Estimated by a model fitted to DFT

1. tetragonal CuGaSe$_2$(101) with a cubic CrN(100) overlayer: surrogate r2SCAN+rVV10 W$_{sep}$ 1.06 J/m2
2. cubic ZnSe$_2$(100) with an orthorhombic YF$_3$(010) overlayer: surrogate r2SCAN+rVV10 W$_{sep}$ 0.25 J/m2
3. tetragonal AlInAs$_2$(100) [zincblende (110)] with a CsCl-type YbIn(110) overlayer: surrogate r2SCAN+rVV10 (remark: this method failed a lab check: work of separation) W$_{sep}$ 1.4 J/m2
4. Fd-3m YPt2(110) on Pm-3m TiRu(100): surrogate r2SCAN+rVV10 W$_{sep}$ 4.29 J/m2
5. cubic LaRu$_2$(100) with an orthorhombic SrRuO$_3$(010) overlayer: surrogate r2SCAN+rVV10 W$_{sep}$ 4.16 J/m2
6. skutterudite IrSb$_3$(110) with a cubic ZnS(110) overlayer: surrogate r2SCAN+rVV10 W$_{sep}$ 0.68 J/m2
7. Fm-3m Cs2TeBr6(111) on P63/mmc BN(0001): surrogate r2SCAN+rVV10 W$_{sep}$ 0.24 J/m2
8. P4/mmm MnPt(110) on F-43m AlSb(110): surrogate r2SCAN+rVV10 (remark: this method failed a lab check: work of separation) W$_{sep}$ 2.12 J/m2
9. AuCu3-type TmIn$_3$(110) with an orthorhombic AuSn$_4$(001) overlayer: surrogate r2SCAN+rVV10 W$_{sep}$ 1.5 J/m2
10. cubic NaCl(100) with a trigonal MgO$_2$H$_2$(0001) overlayer: surrogate r2SCAN+rVV10 W$_{sep}$ 0.28 J/m2
11. P63/mmc Hf(0001) on R-3m Y2C(0001): surrogate r2SCAN+rVV10 W$_{sep}$ 2.63 J/m2
12. Cu(111)–Ti-terminated CaTiO$_3$(010) interface: surrogate r2SCAN+rVV10 (remark: this method failed a lab check: a work of adhesion's change between two substrates) W$_{sep}$ 1.13 J/m2
13. trigonal SrMg$_2$Sb$_2$(0001) with a rhombohedral Sb$_2$Te$_3$(0001) overlayer: surrogate r2SCAN+rVV10 W$_{sep}$ 0.38 J/m2
14. P63/mmc SrIn2P2(0001) on P63/mmc WS2(0001): surrogate r2SCAN+rVV10 W$_{sep}$ 0.56 J/m2
15. perovskite KMgH$_3$(100) with an orthorhombic CrB(111) overlayer: surrogate r2SCAN+rVV10 (remark: this method failed a lab check: work of separation) W$_{sep}$ 0.66 J/m2
16. rhombohedral RbTbS$_2$(10-14) with a tetragonal PbTiO$_3$(210) overlayer: surrogate r2SCAN+rVV10 W$_{sep}$ 1.27 J/m2
17. cubic YbHg(100) with a C15 YNi$_2$(111) overlayer: surrogate r2SCAN+rVV10 W$_{sep}$ 2.55 J/m2
18. Al3Sc(111) on BaO-ended BaZrO3(001) (cubic perovskite structure): surrogate r2SCAN+rVV10 (remark: this method failed a lab check: a work of adhesion's change between two substrates) W$_{sep}$ 0.84 J/m2
19. P6222 NbGe2(0001) on R-3m Ba3As2O8(0001): surrogate r2SCAN+rVV10 (remark: this method failed a lab check: work of separation) W$_{sep}$ 0.58 J/m2
20. hcp Er(0001) with a monoclinic TaAs$_2$(10-1) overlayer: surrogate r2SCAN+rVV10 W$_{sep}$ 3.03 J/m2
21. rhombohedral InSe(0001) with a hexagonal Ru(0001) overlayer: surrogate r2SCAN+rVV10 (remark: this method failed a lab check: work of separation) W$_{sep}$ 1.2 J/m2
22. orthorhombic Ca$_2$Si(100) with a tetragonal MgF$_2$(100) overlayer: surrogate r2SCAN+rVV10 W$_{sep}$ 0.64 J/m2
23. Al$_3$Sc(111)–NbN(110) interface: surrogate r2SCAN+rVV10 (remark: this method has passed no lab check, and failed one on pairs that react) W$_{sep}$ 3.09 J/m2
24. C2/m CoGe(110) on Im-3m Ta(110): surrogate r2SCAN+rVV10 W$_{sep}$ 4.73 J/m2